Surrogate-model predictions

film of cubic ZnS(110) on CsF(100); estimated r2SCAN+rVV10; interface separation energy 0.2 J/m²
film of Ag2ZnSnS4(001) on CaZrO3(100); estimated r2SCAN+rVV10; interface separation energy 0.6 J/m²
Y2Si2O7(110) with an Al3Sc(111) overlayer; estimated r2SCAN+rVV10 (remark: this method failed a lab check: a work of adhesion's change between two substrates); work of interfacial separation per unit area 1.1 J/m²
film of BaGeF6(10-10) on BaF2(111); estimated r2SCAN+rVV10; interface separation energy 0.4 J/m²
film of Cu2ZnSiTe4(001) on Cu2CdSiTe4(001); estimated r2SCAN+rVV10; interface separation energy 0.6 J/m²
P63mc AlN(11-20) on P-31m BaSb2O6(10-11); estimated r2SCAN+rVV10; interface separation energy 2.2 J/m²
film of LuS(100) on Pb2ZrTiO6(110) [perovskite (100)]; estimated r2SCAN+rVV10 (remark: this method failed a lab check: work of separation); interface separation energy 1.6 J/m²
film of Y3Ge4(001) on Ta2N(10-10); estimated r2SCAN+rVV10; interface separation energy 3.2 J/m²
film of PaIr3(100) on AgGaS2(101); estimated r2SCAN+rVV10 (remark: this method failed a lab check: work of separation); interface separation energy 2.6 J/m²
Fm-3m BaF2(111) on P-421m BaSe3(100); estimated r2SCAN+rVV10; interface separation energy 0.5 J/m²
film of CoGe2(110) on FeCo(110); estimated r2SCAN+rVV10; interface separation energy 3.6 J/m²
film of Nb5Se4(110) on Ca2ZnN2(001); estimated r2SCAN+rVV10 (remark: this method failed a lab check: work of separation); interface separation energy 1.2 J/m²
film of V(100) on ScPd3(111); estimated r2SCAN+rVV10; interface separation energy 3.6 J/m²
P63/mmc Ru(0001) on Pm-3n V3Sn(100); estimated r2SCAN+rVV10; interface separation energy 4.6 J/m²
P63/mmc Tc(0001) on I4/mmm SnF4(001); estimated r2SCAN+rVV10 (remark: this method failed a lab check: work of separation); interface separation energy 0.7 J/m²
film of NbAs(001) on Au(100); estimated r2SCAN+rVV10; interface separation energy 3.5 J/m²
film of BaAl2O4(0001) on Nd2O3(0001); estimated r2SCAN+rVV10; interface separation energy 1.7 J/m²
film of Ca2Ge(001) on ZnO2H2(001); estimated r2SCAN+rVV10; interface separation energy 1.5 J/m²
film of MoSi2(001) on Co2FeAl(110); estimated r2SCAN+rVV10; interface separation energy 3.9 J/m²
film of bcc W(100) on ZrCoBi(100); estimated r2SCAN+rVV10 (remark: this method failed a lab check: work of separation); interface separation energy 3.7 J/m²
Pm-3m HfIr3(111) on I4/mcm Hf2Ge(112); estimated r2SCAN+rVV10; interface separation energy 4.7 J/m²
film of B6P(10-11) on InTaO4(010); estimated r2SCAN+rVV10; interface separation energy 2.1 J/m²
film of PdTe(10-10) on TaC(100); estimated r2SCAN+rVV10; interface separation energy 1 J/m²
film of PtSe2(0001) on YCo5(0001); estimated r2SCAN+rVV10; interface separation energy 2 J/m²
film of Hf(10-10) on BaMoO3(100); estimated r2SCAN+rVV10; interface separation energy 3.5 J/m²
film of Ta2Si(112) on rhombohedral Ga2O3(0001); estimated r2SCAN+rVV10 (remark: this method failed a lab check: work of separation); interface separation energy 3.1 J/m²
film of VRh3(110) on Mo2B(001); estimated r2SCAN+rVV10; interface separation energy 5.3 J/m²
film of Cu(111) on ScNi2(111); estimated r2SCAN+rVV10; interface separation energy 3.9 J/m²
film of Cu(100) on Cu3Au(111); estimated r2SCAN+rVV10; interface separation energy 3.1 J/m²
film of LaZn5(0001) on NdCd(111); estimated r2SCAN+rVV10; interface separation energy 2.7 J/m²
film of YAg(100) on tetragonal ZrO2(100); estimated r2SCAN+rVV10 (remark: this method failed a lab check: work of separation); interface separation energy 2.5 J/m²
BeAl2O4(101) with a Fe(110) overlayer; estimated r2SCAN+rVV10 (remark: this method failed a lab check: a work of adhesion's change between two substrates); work of interfacial separation per unit area 1.5 J/m²